These calculated values have been blurred a little, so none is exact.

When v_Zn-mediated Si_Zn diffusion in zinc-blende ZnS (q = 0) is treated with approximate DFT-r2SCAN, the highest saddle-point energy for solute jumps is about 2.03 eV.
The approximate DFT-r2SCAN migration barrier height along [0 0 1] for diffusion of interstitial Si in rutile TiO2 (q = +4) is about 0.17 eV.
The approximate PBE0 functional places the (1+/0) thermodynamic transition level above the valence band edge for Li_Zn–Sn_Ga in InGaZnO4 (#10, ordered arrangement of the alloy atoms) at 0.14 eV.
With the approximate PBE0 functional, the (3+/0) thermodynamic transition level above the valence band edge for Hf_La–N_O in hexagonal La2O3 works out to 2.25 eV.
Evaluating the barrier height ΦBp for InGaAs2(110) contacted by YSi (remark: this method failed a lab check: a barrier's change between two contacts on one III–V crystal; this method failed a lab check: a barrier's change between two nitrides or other such compounds on Si or Ge) with approximate r2SCAN with HSE06 band edges gives 0.53 eV.
Based on approximate DFT-HSE06, the complex binding energy (isolated defects minus complex) for neutral defects for Ga_As–Ga_As in cubic GaAs is estimated at about 1.5 eV.
The approximate DFT-r2SCAN prediction for the energy of vacancy formation of v_Ni-mediated Cu_Ni diffusion in fcc Ni is 1.39 eV.
